Surrogate-model predictions

At the ML-predicted HSE06 level, Cu on In's site next to Ga on In's site in bixbyite In2O3 shows an equilibrium binding energy at the conduction band's bottom of -0.02 eV.
According to surrogate HSE06, a vacancy of O next to interstitial Cu in monoclinic HfO2 [P21/c] has a fixed-charge binding energy for v_O(0) + Cu_i(0) → v_O–Cu_i(0) of 1.71 eV.
At the ML-estimated HSE06 level, W on the Ga sublattice and the Mg-on-Ga substitution side by side in β-Ga2O3 [C2/m] shows a fixed-charge binding energy (q = +1) of 0.87 eV.
According to ML-predicted HSE06, the Na-on-Ga substitution and the Al_Ga substitutional defect on neighbouring sites in wurtzite GaN has a binding energy (positive if they attract) (Al_Ga(0) + Na_Ga(-1) → Al_Ga–Na_Ga(-1)) of 0.09 eV.
At the ML-estimated HSE06 level, a Li atom at an interstitial site beside Cu in place of one Ti atom in anatase TiO2 [I41/amd] shows a binding energy of the 0 complex of 0.53 eV.
At the ML-estimated HSE06 level, a complex of Mg occupying one B site and substitutional Ti on the B site at nearest-neighbour separation in bulk hexagonal BN shows a binding energy of the complex formed via Mg_B(-1) + Ti_B(0) → Mg_B–Ti_B(-1) of 0.66 eV.
According to ML-predicted HSE06, Al on Zn's site next to Si on In's site in crystalline InGaZnO4, with Ga and Zn ordered in rows has a binding energy for E_F pinned at mid-gap of -0.19 eV.
At the surrogate HSE06 level, Si at a Hf site next to interstitial Fe in HfZrO4 [Pc] (an ordered alloy) shows a binding energy for all-neutral constituents of 1 eV.